These notes report only estimates from a machine-learned model of what the named methods would give, not calculations or measurements. Some random noise has been added.

In this work, the segregation energy (dopant energy at the best interface site minus that inside the semiconductor) for interstitial C at the interface that Si(001) forms with RhIn (remark: an idealized interface) at the estimated r2SCAN level is -2.0 eV.
The interface segregation energy obtained with estimated r2SCAN for PdCu3 on Si(111) with Se occupying one Si site at the interface (remark: an idealized interface) is -1.9 eV.
The estimated r2SCAN data give the dopant segregation energy (best interface site relative to the semiconductor interior, negative if the interface is preferred) for B on the Si sublattice at the interface between YTe and Si(111) (remark: an idealized interface) as -0.4 eV.
The table lists the estimated r2SCAN interface segregation energy (referenced to the dopant inside the semiconductor, negative if the best interface site attracts it) for an interface between Ti and Ge(110) containing one Ru atom in an interstitial position (remark: an idealized interface) as -2.8 eV.
This section concerns an interstitial Sc atom at the plane of contact between Cr and SiGe(110) (remark: an idealized interface), whose dopant segregation energy in estimated r2SCAN is about -2.59 eV.
The table lists the estimated r2SCAN interfacial segregation energy for Mg at a site normally held by Si at the Si(001) face beneath a layer of Re (hcp) (remark: an idealized interface) as -3.7 eV.
What does estimated r2SCAN give for the segregation energy (negative when the best interface site is more stable than a site inside the semiconductor) of the B_Si substitutional defect at the interface of Sc3RuC4 (relaxed from COD 4302610) on Si(110) (remark: an idealized interface)? about -0.31 eV.
Method: estimated r2SCAN; property: segregation energy (negative when the best interface site is more stable than a site inside the semiconductor); structure: the Sb-on-Si substitution at the plane of contact between YCu2 (relaxed from COD 2310298) and Si(111) (remark: an idealized interface); value: -1.2 eV.
Our estimated r2SCAN estimate of the segregation energy (final minus initial energy as the dopant leaves the semiconductor interior for the best interface site) for the Pt_i defect placed at the Pt2Ge-on-Si(001) interface (remark: an idealized interface) is -2.3 eV.
We report the estimated r2SCAN bulk-to-interface segregation energy for the ZrC (rock salt)/Si(110) heterointerface hosting interstitial Co (remark: an idealized interface) as about -2.1 eV.
In estimated r2SCAN, the interface segregation energy (lowest-energy interface site minus semiconductor bulk site) associated with the LaZn4/Si(001) interface with S on the Si sublattice (remark: an idealized interface) is -3.9 eV.
For interstitial Cr sitting between the NiSi film and the SiGe(001) surface (remark: an idealized interface), the estimated r2SCAN bulk-to-interface segregation energy is about -2.5 eV.
The short answer is that the estimated r2SCAN dopant segregation energy (best interface site relative to the semiconductor interior, negative if the interface is preferred) for an interstitial Cu atom at the interface that Si(001) forms with amorphous Si0.7Ge0.3O2 (remark: an idealized interface; a learned potential made the glass) is -0.9 eV.
For reference, the estimated r2SCAN interfacial segregation energy (energy at the preferred interface site, taking the semiconductor interior as zero) for Cr at an interstitial site placed at the Sc5Si3 (Mn5Si3 type)-on-SiGe(001) interface (remark: an idealized interface) is -1.7 eV.
The energy of segregation (dopant at the optimal interface site minus dopant in the semiconductor) obtained with estimated r2SCAN for the Li_i defect sitting between the ZrCr2 film and the Si(001) surface (remark: an idealized interface) is -0.9 eV.
